Machine-learning estimates, not calculations

surrogate HSE06 hybrid DFT predicts that diffusion of C-site Au via C vacancies in carbon [Fd3̄m, cubic] (diamond-cubic, charge state -1) has a migration barrier of 9.87 eV.
ML-estimated HSE06 hybrid DFT predicts that interstitial K next to interstitial Na in monoclinic HfO2 [P21/c] has a binding energy ((Kᵢ–Naᵢ)× from Kᵢ• + Naᵢ′, energy cost of separating the pair) of 0.61 eV.
ML-HSE06 hybrid DFT gives Au on Si's site next to interstitial N in diamond cubic Si [Fd-3m] a binding energy (Fermi energy at the conduction band edge, energy cost of separating the pair) of 1.13 eV.
estimated HSE06 hybrid DFT gives Mo on Ga's site next to interstitial H in wurtzite GaN [P63mc] (remark: shallow levels aren't counted) a charge-state transition level (0/-1) referenced to the VBM of 3.1 eV.
ML-predicted r2SCAN meta-GGA predicts that Mg migration by the interstitial mechanism in SiC [F-43m] (3C, charge 0) has a migration barrier of 1.99 eV.
ML-predicted HSE06 hybrid DFT predicts that the C(O)-Fe(Ga) complex in β-gallium oxide [C2/m, monoclinic] (remark: shallow levels aren't counted) has a charge-state transition level (0/-1) referenced to the VBM of 3.59 eV.
estimated HSE06 hybrid DFT predicts that the F(O)-W(Ge) complex in alpha-quartz germanium dioxide has a binding energy ((F(O)–W(Ge))••• from F(O)• + W(Ge)••, energy cost of separating the pair) of -1.01 eV.
ML-predicted HSE06 hybrid DFT predicts that Ta on Hf's site next to interstitial Cu in HfZrO4 [Pc] (an ordered alloy) (remark: shallow levels aren't counted) has a charge-state transition level (-1/-2) referenced to the VBM of 5 eV.